Task: estimate the ML-HSE06 + SOC result for the GaAs/SiGe (31.25% Ge) heterojunction, coherently strained to (001)-oriented Si0.9375Ge0.0625 (remark: this method failed a lab check).
Answer: conduction-band offset (Si0.6875Ge0.3125 minus GaAs) -0.27 eV

Q: What does ML-r2SCAN+rVV10 with HSE06 band edges give for the AlP(110) [F-43m]/SrZrO3(110) [Pm-3m] interface?
A: The valence-band offset (AlP minus SrZrO3) is 2.65 eV.

Q: What does ML-r2SCAN give for Ca3Pt4Zn4 in I-43m?
A: The shear modulus is 30.0 GPa.

Q: What does ML-r2SCAN+rVV10 give for amorphous scandium silicon titanium oxynitride (Si/(Sc+Si+Ti) = 0.27, Ti/(Sc+Si+Ti) = 0.16, N/(N+O) = 0.43) (remark: a learned potential made the glass)?
A: The mass density (ρ) is 3.60 g/cc.

Task: estimate the ML-r2SCAN result for the Ag–In antisite pair in SrAg5In in Pnma (charge: 0).
Answer: energy required to interchange two atoms on nearby lattice sites 0.19 eV

Task: estimate the ML-r2SCAN with HSE06 band edges result for ZrIr3 on O-terminated diamond(110) (remark: this method failed a lab check).
Answer: n-type Schottky barrier height 3.59 eV

Q: What does ML-HSE06 give for the (11-3) facet of C3H4N2OS in P21/c (from the bulk band edges)?
A: The ionisation energy is 6.45 eV.

Q: What does ML-r2SCAN+rVV10 give for the (11-21) facet of Sr3(AlO3)P in P63/mmc?
A: The ionisation energy is 2.39 eV.

Task: estimate the ML-r2SCAN+rVV10 result for Ta(110) on S-ended Ti2SC(0001) (211 MAX structure) (remark: this method failed a lab check).
Answer: W_sep 3.58 J m-2

Task: estimate the ML-r2SCAN result for Rb3Ba9Bi2AsO18 in P4/nmm.
Answer: ΔE_f -2.24 eV atom⁻¹

Q: What does ML-r2SCAN with HSE06 band edges give for N on S's site in Cu2Al2TeS3 in C2 (remark: further charges may be stable)?
A: The (0/-1) charge transition level above the VBM is 0.45 eV.

Q: What does ML-r2SCAN+rVV10 give for the (010) facet of HgCa2Se2S in Cmc21?
A: The specific surface energy is 0.52 J m-2.